Note: every value here is a machine-learned estimate of the named method's result; none was calculated or measured. Some random noise has been added.

For Au(001) in contact with scheelite-type CaMoO4(001) across an interface containing Cl impurities at 7.4e14 cm⁻² (remark: this method failed a lab check: a work of adhesion's change between two substrates), we find the ML-r2SCAN+rVV10 work of separation (relaxed separated slabs minus the joined interface, per unit area, with the impurity on its preferred side) to be 0.4 J/m².
Our ML-r2SCAN+rVV10 estimate of the relaxed separation work (lower of the values for leaving the impurity on the film or on the substrate) for an overlayer of Rh(111) on Sr-ended orthorhombic perovskite-type SrHfO3(101) with 3.8 F atoms per square nanometre at the buried interface (remark: this method failed a lab check: a work of adhesion's change between two substrates) is 1.5 J/m².
Result for the Mo(110)/LaOCl(001) (matlockite structure) boundary decorated with S at 0.58 monolayer coverage (remark: this method failed a lab check: a work of adhesion's change between two substrates), ML-r2SCAN+rVV10 level, work of adhesion (energy per area to part the interface into relaxed surfaces, leaving the impurity where the energy is lower): about 0.36 J/m2.
If ML-r2SCAN+rVV10 is used for TiAl(101) on tetragonal zirconia-type HfO2(001) with a sheet density of 9.2e14 S atoms per cm² trapped beneath the film (remark: this method failed a lab check: a work of adhesion's change between two substrates), the resulting impurity-modified work of separation is 1.1 J/m².
Here the relaxed work of separation (cost per unit area of detaching the film, with the impurity on the more favourable face) for the Cr(110)/Si3N4(10-10) (β-silicon nitride structure) junction incorporating Zr at 13.6 atoms per nm² (remark: this method failed its lab check) is given by ML-r2SCAN+rVV10 as 3.2 J/m2.
In the case of Ag(111) on Ta3N5(110) (pseudobrookite structure) with 3.6e14 N atoms per square centimetre where the two meet (remark: this method failed its lab check), the work of adhesion (energy per area to part the interface into relaxed surfaces, leaving the impurity where the energy is lower) from ML-r2SCAN+rVV10 is 0.90 J/m².
If ML-r2SCAN is used for Sb(0001) bonded to C-ended ζ-Fe2N-type W2C(110) with 13.4 C atoms per square nanometre in between (remark: not checked against measurements), the resulting work of separation (relaxed, with the impurity staying on whichever surface gives the lower energy) is 0.3 J/m².
When Pt(001) bonded to Hf-ended SrHfO3(010) (orthorhombic perovskite structure) with an amount of F equivalent to 3/4 ML in between (remark: not checked against measurements) is treated with ML-r2SCAN, the relaxed separation work is 1.1 J/m².
Within ML-r2SCAN+rVV10, the relaxed separation energy per unit area for Cu(111) deposited over F at an areal density of 12.5 nm^-2 on rhombohedral trifluoride-type AlF3(01-12) (remark: this method failed a lab check: a work of adhesion's change between two substrates) comes to 0.6 J/m².
Density functional theory with ML-r2SCAN puts the relaxed work of separation (impurity left on the energetically preferred surface) for Ni(001)/TiO2-ended SrTiO3(001) (cubic perovskite structure) with H at an areal density of 2.6 nm^-2 between film and substrate (remark: not checked against measurements) at 1.14 J/m².
The relaxed work of separation (impurity left on the energetically preferred surface) for CoAl(110) bonded to tungsten carbide-type TaN(10-10) with S at 2.6 atoms per nm² in between (remark: this method has passed no lab check, and failed one on pairs that react), according to ML-r2SCAN+rVV10, is 0.31 J/m².
Within the ML-r2SCAN approximation, the separation energy per unit area (after relaxation, impurity kept on the side that minimizes the energy) for the interface between Mg(0001) and TiB(210) (FeB structure) containing 5.1 atoms of B per square nanometre (remark: not checked against measurements) takes the value 2.4 J/m².
If ML-r2SCAN is used for Pd(111)/PtCoO2(01-12) (delafossite structure) with 8.7 atoms/nm² of S between film and substrate (remark: not checked against measurements), the resulting relaxed separation energy per unit area is 1.01 J/m².
